Surrogate-model predictions for known or invented materials:

Crystal; Symmetry; Case; Functional; Result
CuSc2SeS3; R-3m; (0001) surface; ML-RPBE; adsorption energy of N by RPBE 1.62 eV
YTa26C27; Fm-3m; (331) surface; an ML model of the study of adsorption in HSE06 (starting from r²SCAN's structures); adsorption energy of S by HSE06 -1.80 eV
AuCuSSe2TeVZn (1 0 0) surface; No. 4; -; ML-RPBE; adsorption energy of H by RPBE 0.31 eV
Bi4Co4Pr3 (0 1 1) surface; No. 71; -; ML-RPBE; adsorption energy of H by RPBE -0.42 eV
Ta5Si3; I4/mcm; (110) surface; ML-RPBE; adsorption energy of N by RPBE -1.94 eV
GeRu4SnZn2 (1 1 2) surface; No. 123; -; ML-RPBE; adsorption energy of H by RPBE -0.55 eV
MnNi3PdSc (11-20) surface; No. 160; -; ML-DFT-r2SCAN; adsorption energy of CO by r2SCAN -2.19 eV
FeHf4 (1 2 1) surface; No. 87; -; ML-RPBE; adsorption energy of OH by RPBE -2.06 eV
AlMn5V4 (1 0 2) surface; No. 123; -; ML-RPBE; adsorption energy of S by RPBE -2.67 eV
Ga2Mg3O4 (1 1 -1) surface; No. 6; -; ML-RPBE; adsorption energy of O by RPBE -0.38 eV
BeIn4SSb4 (11-20) surface; No. 160; -; ML-RPBE; adsorption energy of N by RPBE 1.05 eV
Ni2N; P63/mmc; (0001) surface; ML-BEEF-vdW, on RPBE's structures; adsorption energy of H by BEEF-vdW -0.51 eV
Pd5SZn (0 0 1) surface; No. 123; -; ML-RPBE; adsorption energy of CO by RPBE -1.30 eV
ZnCr2O4 (zinc chromite); No. 227; (1 0 0) slab; an ML model of the study of adsorption in HSE06+D4 (starting from r²SCAN's structures); adsorption energy of OH by HSE06+D4 -0.42 eV
Nb2Ge3Se4O4; Pbam; (110) surface; ML-DFT-r2SCAN; adsorption energy of F by r2SCAN -0.26 eV
Mg2Sc2O5; Ima2; (010) surface; ML-RPBE; adsorption energy of CO by RPBE -0.48 eV
Ni (nickel); No. 225; (1 0 0) slab; ML-RPBE; adsorption energy of S by RPBE -2.05 eV
AgCo5Ti4 (0 0 1) surface; No. 123; -; ML-DFT-r2SCAN; adsorption energy of Cl by r2SCAN -1.37 eV
Ca4Mg15Ni7 (01-12) surface; No. 166; -; ML-DFT-r2SCAN; adsorption energy of H by r2SCAN -0.72 eV
AgBi2Ca (0 0 1) surface; No. 129; -; ML-RPBE; adsorption energy of H by RPBE 0.40 eV
Hf3NSi (1 3 0) surface; No. 63; -; an ML model of the study of adsorption in HSE06 (starting from r²SCAN's structures); adsorption energy of OH by HSE06 -2.43 eV
La2Ni2Zn (0 1 0) surface; No. 15; -; ML-RPBE; adsorption energy of CO by RPBE -1.77 eV
AgAl2Co2 (0001) surface; No. 164; -; ML-RPBE; adsorption energy of N by RPBE 1.62 eV
Cu4Pr3Sn4 (0 1 1) surface; No. 71; -; ML-RPBE; adsorption energy of H by RPBE -0.01 eV